Crystal  Functional  Schottky barrier Φn [eV]
Ru(0001) on La-ended La2SiO5(010) (X1 oxyorthosilicate structure)  ML-r²SCAN+rVV10 with HSE06 band edges  2.5